Estimates for ideal, clean interfaces

crystal	method	work of separation [J/m²]
Pm-3n trivanadium silicide (110)/P4/mmm titanium aluminide (001) stack	surrogate r2SCAN+rVV10	4.45
C2/m niobium diarsenide (001)/P-3m1 discandium carbide (01-11) stack	surrogate r2SCAN+rVV10	2.94